Machine-learning estimates, not calculations

## P4/nmm NaMgAs(001) on Pnnm OsSb2(110)
ML-r2SCAN+rVV10 results
interfacial work of separation: 0.7 J m⁻²

## bcc Mo(110)/tetragonal ZnSnAs2(110) junction
ML-r2SCAN+rVV10 results
remark: this method failed a lab check: work of separation
interfacial work of separation: 2.7 J m⁻²

## orthorhombic FeAl3Si2(001)/tetragonal ZnGa2Te4(100) junction
ML-r2SCAN+rVV10 results
remark: this method failed a lab check: work of separation
interfacial work of separation: 1.2 J m⁻²

## cubic LaSn3(100)/cubic CaSe(100) junction
ML-r2SCAN+rVV10 results
remark: this method failed a lab check: work of separation
interfacial work of separation: 0.7 J m⁻²

## orthorhombic KAs(001)/orthorhombic Ca2Si(100) junction
ML-r2SCAN+rVV10 results
interfacial work of separation: 0.7 J m⁻²

## cubic RbI(110)/monoclinic BiVO4(010) junction
ML-r2SCAN+rVV10 results
interfacial work of separation: 0.4 J m⁻²

## Fm-3m Al(111) on Immm Ti3B4(001)
ML-r2SCAN+rVV10 results
interfacial work of separation: 2.9 J m⁻²

## bcc V(110)/orthorhombic ThS2(100) junction
ML-r2SCAN+rVV10 results
remark: this method failed a lab check: work of separation
interfacial work of separation: 2.4 J m⁻²

## cubic TaN(100)/cubic Rb2SnCl6(100) junction
ML-r2SCAN+rVV10 results
remark: this method failed a lab check: work of separation
interfacial work of separation: 0.4 J m⁻²

## perovskite Ti3AlC(111)/tetragonal Sn(101) junction
ML-r2SCAN+rVV10 results
interfacial work of separation: 2.7 J m⁻²

## cubic CoSi2(110)/trigonal Ti2O(01-11) junction
ML-r2SCAN+rVV10 results
interfacial work of separation: 3.5 J m⁻²

## trigonal Ti6O(0001)/half-Heusler HoNiSb(110) junction
ML-r2SCAN+rVV10 results
remark: this method failed a lab check: work of separation
interfacial work of separation: 3 J m⁻²